ML-r2SCAN+rVV10 gives orthorhombic K2LiTl3I6 (potassium lithium thallium iodide) in Amm2, no. 38 an estimated band gap of 2.91 eV. ML-r2SCAN predicts that orthorhombic Bi18Mg7La4KO49 (201) in Cmmm, no. 65 has a surface energy of 0.75 J/m². ML-r2SCAN+rVV10 gives orthorhombic BaEr2Se4 (barium erbium selenide) in Pnma, no. 62 a hole mass of 0.72 m_e. an ML model of a dielectric-dependent hybrid with spin–orbit coupling gives YScO3/NaSbO3, coherently strained to (001)-oriented K0.5Ag0.5NbO3 (remark: this method failed a lab check) a hole barrier from the first layer into the second of 0.66 eV. ML-r2SCAN+rVV10 with HSE06 band edges gives Fm-3m TiN(100) on R-3m Ba3As2O8(01-12) (remark: this method failed a lab check) an electron barrier of 1.03 eV. ML-r2SCAN+rVV10 with HSE06 band edges gives tetragonal BaSrTi2O6(100) [perovskite (110)] grown on orthorhombic Mg2SiO4(101) a valence offset (film less substrate) of 0.62 eV. ML-r2SCAN gives monoclinic Ir6Cu2Zn4Ti3Y9 in C2/m, no. 12 a plasma frequency of 2.20 eV. an ML model of a learned potential gives amorphous Si-La-Sc-Ta-O (cation ratio Si:La:Sc:Ta = 43:30:23:4) a density of 4.30 g/cm³. ML-HSE06 gives triclinic HgCs2B9Se9 in P-1, no. 2 an estimated band gap of 2.91 eV. ML-r2SCAN+D4 gives AuIn5S8 in Pbca a mean lattice thermal conductivity with one isotope of each element at 300 K by the Boltzmann equation in r2SCAN of 0.72 W/(m K). ML-r2SCAN+rVV10 gives K(110) deposited on rutile-structured TiO2(100) (remark: this method failed a lab check) a work of separation of 0.93 J/m². an ML model of a dielectric-dependent hybrid with spin–orbit coupling gives β-Al0.75In0.25GaO3/β-AlGaO3, coherently strained to (001)-oriented β-Al0.75In0.25GaO3 (remark: this method failed a lab check) an electron barrier from the first layer into the second of 0.46 eV.